Estimated by a model fitted to DFT

TbMg(100) [Pm$\bar{3}$m] deposited on CuInTe$_{2}$(001) [I$\bar{4}$2d] | estimated r2SCAN+rVV10 (remark: this method failed a lab check: work of separation) | work of separation 2.4 J/m²
PdHg(101) [P4/mmm] deposited on Ta$_{2}$Ni(211) [I4/mcm] | estimated r2SCAN+rVV10 | work of separation 3.4 J/m²
TiAl$_{3}$(001) [I4/mmm] deposited on NaMgF$_{3}$(010) [Pnma] | estimated r2SCAN+rVV10 (remark: this method failed a lab check: work of separation) | work of separation 1 J/m²
Ti$_{3}$AlC$_{2}$(0001) [P6$_{3}$/mmc] deposited on AgI(111)A [F$\bar{4}$3m] | estimated r2SCAN+rVV10 (remark: this method failed a lab check: work of separation) | work of separation 2 J/m²
SrCl$_{2}$(110) [Fm$\bar{3}$m] deposited on Ba$_{2}$BiSbO$_{6}$(10$\bar{1}$4) [R$\bar{3}$] | estimated r2SCAN+rVV10 | work of separation 0.8 J/m²
Dy(10$\bar{1}$1) [P6$_{3}$/mmc] deposited on KCl(100) [Fm$\bar{3}$m] | estimated r2SCAN+rVV10 (remark: this method failed a lab check: work of separation) | work of separation 0.4 J/m²
Os(0001) [P6$_{3}$/mmc] deposited on ZrTe$_{2}$(0001) [P$\bar{3}$m1] | estimated r2SCAN+rVV10 | work of separation 1.2 J/m²
Ga(010) on Hf-ended SrHfO3(101) (orthorhombic perovskite structure) | estimated r2SCAN+rVV10 (remark: this method failed a lab check: a work of adhesion's change between two substrates) | work of separation 0.9 J/m²
P4/mmm MnGa(001) on Cmcm Ta3N5(001) | estimated r2SCAN+rVV10 (remark: this method failed a lab check: work of separation) | work of separation 3 J/m²
Fd-3m YRh2(111) on P6422 TaSi2(0001) | estimated r2SCAN+rVV10 | work of separation 3.7 J/m²
FePt(101) [P4/mmm] deposited on MgF$_{2}$(101) [P4$_{2}$/mnm] | estimated r2SCAN+rVV10 (remark: this method failed a lab check: work of separation) | work of separation 1.1 J/m²
CuGaSe$_{2}$(101) [I$\bar{4}$2d] deposited on MgCl$_{2}$(0001) [P$\bar{3}$m1] | estimated r2SCAN+rVV10 | work of separation 0.1 J/m²
P41212 Ti5Si4(001) on Pnma PbCl2(100) | estimated r2SCAN+rVV10 (remark: this method failed a lab check: work of separation) | work of separation 1.6 J/m²
CsF(100) [Fm$\bar{3}$m] deposited on CoAl$_{2}$O$_{4}$(100) [Fd$\bar{3}$m] | estimated r2SCAN+rVV10 | work of separation 1 J/m²
MgAu(111) [Pm$\bar{3}$m] deposited on Ba$_{3}$SnO(100) [Pm$\bar{3}$m] | estimated r2SCAN+rVV10 | work of separation 1.6 J/m²
TaC(100) [Fm$\bar{3}$m] deposited on Ti$_{5}$Se$_{4}$(110) [I4/m] | estimated r2SCAN+rVV10 | work of separation 1.2 J/m²